Estimated by a model fitted to DFT

film of Pd7Se4(010) on ZrW2(100) / surrogate r2SCAN+rVV10 / work of separation W_sep 4.46 J m-2
Pmn21 Cu2HgSiS4(010) on Pmn21 Cu2MgSiS4(010) / surrogate r2SCAN+rVV10 / work of separation W_sep 0.77 J m-2
Fm-3m Co(110) on Fm-3m RbCl(100) / surrogate r2SCAN+rVV10 (remark: this method failed a lab check: work of separation) / work of separation W_sep 0.42 J m-2
Immm V3B4(001) on Pnma FeB(001) / surrogate r2SCAN+rVV10 / work of separation W_sep 4.55 J m-2
film of Hf5Al3N(10-10) on Ta2B(001) / surrogate r2SCAN+rVV10 / work of separation W_sep 4.07 J m-2
P4/mbm KAlF4(001) on I4/mcm Ba3SiO5(001) / surrogate r2SCAN+rVV10 / work of separation W_sep 0.87 J m-2
film of CoSi(100) on NiBr2(0001) / surrogate r2SCAN+rVV10 (remark: this method failed a lab check: work of separation) / work of separation W_sep 0.4 J m-2
C2/c Cu6Sn5(100) on P61 In2Se3(10-10) / surrogate r2SCAN+rVV10 (remark: this method failed a lab check: work of separation) / work of separation W_sep 0.83 J m-2
film of PbTe(110) on NdPdBi(110) / surrogate r2SCAN+rVV10 / work of separation W_sep 1.42 J m-2
P42/mnm MoO2(101) on Im-3m Nb(110) / surrogate r2SCAN+rVV10 / work of separation W_sep 3.83 J m-2
film of Sr3P2O8(0001) on GaS(0001) / surrogate r2SCAN+rVV10 / work of separation W_sep 0.28 J m-2
P41212 TeO2(100) on P63/mmc SrAgP(10-10) / surrogate r2SCAN+rVV10 / work of separation W_sep 0.84 J m-2
film of K2MgH4(001) on PbTe(100) / surrogate r2SCAN+rVV10 / work of separation W_sep 0.26 J m-2
P63/mcm Nb5N6(10-10) on Fd-3m ZrMo2(100) / surrogate r2SCAN+rVV10 / work of separation W_sep 4.66 J m-2
R-3m Bi(0001) on Pm-3m Ti3InN(111) / surrogate r2SCAN+rVV10 / work of separation W_sep 1.22 J m-2
F-43m AlAs(111)A on P-3m1 AgScSe2(0001) / surrogate r2SCAN+rVV10 / work of separation W_sep 1.32 J m-2
film of Nb(100) on BaS(100) / surrogate r2SCAN+rVV10 (remark: this method failed a lab check: work of separation) / work of separation W_sep 1.13 J m-2
film of ZnAl2Se4(001) on Si3Ge(110) [diamond structure (100)] / surrogate r2SCAN+rVV10 / work of separation W_sep 1.79 J m-2
Pm-3m LaMg(100) on Fd-3m HfMo2(111) / surrogate r2SCAN+rVV10 / work of separation W_sep 3.01 J m-2
film of Cu6Sn5(100) on LaMg(100) / surrogate r2SCAN+rVV10 / work of separation W_sep 2.28 J m-2
film of Ta2B(001) on cubic C(100) / surrogate r2SCAN+rVV10 (remark: this method failed a lab check: work of separation) / work of separation W_sep 6.51 J m-2
film of Co2MnAl(110) on SrTa2O6(001) / surrogate r2SCAN+rVV10 (remark: this method failed a lab check: work of separation) / work of separation W_sep 1.31 J m-2
film of Na2S(110) on AgInS2(110) / surrogate r2SCAN+rVV10 / work of separation W_sep 0.75 J m-2
Cd(0001) on Sc2O3(110) (bixbyite structure) / surrogate r2SCAN+rVV10 (remark: this method failed a lab check: a work of adhesion's change between two substrates) / work of separation W_sep 0.67 J m-2
Pm-3m Ti3AlC(100) on I4/mcm Zr2Si(001) / surrogate r2SCAN+rVV10 / work of separation W_sep 3.8 J m-2
Pnma ZrGe(001) on Cmmm Ta5B6(010) / surrogate r2SCAN+rVV10 / work of separation W_sep 3.12 J m-2
film of Au(100) on SrHg(110) / surrogate r2SCAN+rVV10 / work of separation W_sep 2.29 J m-2
film of Ir2Si(001) on AlInN2(100) [wurtzite (11-20)] / surrogate r2SCAN+rVV10 (remark: this method failed a lab check: work of separation) / work of separation W_sep 2.43 J m-2
film of ThSe2(101) on BaF2(111) / surrogate r2SCAN+rVV10 / work of separation W_sep 0.64 J m-2
Pmmn Ag3Sn(001) on P63/mmc MoTe2(0001) / surrogate r2SCAN+rVV10 (remark: this method failed a lab check: work of separation) / work of separation W_sep 0.55 J m-2
film of VTc(111) on SiO2(110) [I-42d] / surrogate r2SCAN+rVV10 (remark: this method failed a lab check: work of separation) / work of separation W_sep 2.51 J m-2
film of Zr2InN(0001) on BP(111)B / surrogate r2SCAN+rVV10 (remark: this method failed a lab check: work of separation) / work of separation W_sep 3.81 J m-2